Estimated by a model fitted to DFT

| compound | symmetry | case | theory | Eb for neutral pair from neutral constituents (energy released on pairing) [eV] |
|---|---|---|---|---|
| theta-aluminum(III) oxide | C2/m | Mn-Li pair (Mn_Al–Li_Al) | ML-predicted DFT-HSE06 | 2.08 |